Learned estimates of DFT results for possibly hypothetical materials (not simulated directly):

Calculations on Zn5Ni2Y in Immm, #71 with ML-r²SCAN yield a formation energy per atom of -0.26 eV/atom.

With ML-r²SCAN, we obtain for Y16CdPd2Rh16Au in P2 a formation energy per atom of -0.83 eV/atom.